Approximate values from a learned model for real and hypothetical materials:

We ran ML-DFT (r2SCAN) on amorphous Co65B24Ti6Hf5 (remark: a learned potential made the glass) and found that its formation energy is -0.11 eV/atom. We ran ML-r2SCAN+rVV10 on amorphous Zn0.47Ga0.22Zr0.16In0.15O1.34 (remark: a learned potential made the glass) and found that its formation energy is -2.10 eV/atom. We ran ML-DFT (r2SCAN) on Co0.41Hf0.25Zr0.22Mo0.12 glass (remark: a learned potential made the glass) and found that its formation energy is -0.04 eV/atom. When amorphous Si67Ni33 oxide is calculated with ML-r2SCAN+rVV10 (remark: a learned potential made the glass), the formation energy is -2.68 eV/atom. We ran ML-r2SCAN+rVV10 on amorphous Si0.92Mg0.08Ox (remark: a learned potential made the glass) and found that its formation energy is -2.96 eV/atom. When amorphous Al0.58La0.23P0.15Si0.04O1.67 is calculated with ML-r2SCAN+rVV10 (remark: a learned potential made the glass), the formation energy is -3.26 eV/atom. We ran ML-r2SCAN+rVV10 on amorphous Fe38Ti37Ta25 oxide (remark: a learned potential made the glass) and found that its formation energy is -2.85 eV/atom. We ran ML-r2SCAN+rVV10 on amorphous Te0.46P0.37In0.17 (remark: a learned potential made the glass) and found that its formation energy is -0.07 eV/atom. We ran ML-DFT (r2SCAN) on W0.86Fe0.14 glass (remark: a learned potential made the glass) and found that its formation energy is 0.39 eV/atom. We ran ML-r2SCAN+rVV10 on amorphous Ge0.45Se0.37Te0.18 (remark: a learned potential made the glass) and found that its formation energy is -0.07 eV/atom. We ran ML-r2SCAN+rVV10 on amorphous aluminum hafnium silicon oxynitride (Al0.79Hf0.14Si0.07O0.642N0.642) (remark: a learned potential made the glass) and found that its formation energy is -2.27 eV/atom. We ran ML-r2SCAN+rVV10 on amorphous Sb0.34Te0.26La0.25Ga0.15 (remark: a learned potential made the glass) and found that its formation energy is -0.69 eV/atom.